Output of a DFT surrogate for real and hypothetical materials:

| Compound | Space group | Case | Functional | Remark | Result |
|---|---|---|---|---|---|
| cubic Dy2Ge2O7 | - | - | ML-DFT (r2SCAN) | - | bulk modulus 223 GPa |
| Tm3MgRh4 | Pm-3m | - | ML-DFT (r2SCAN) | - | bulk modulus 130 GPa |
| Al14Ca3O24 | Cm, #8 | C_{O} defect | ML-hybrid DFT (HSE06) | further charges may be stable | transition level above valence band (0/-1) 2.5 eV |
| Ir3Nb | Pmmn, #59 | - | ML-DFT (r2SCAN) | - | shear modulus 188 GPa |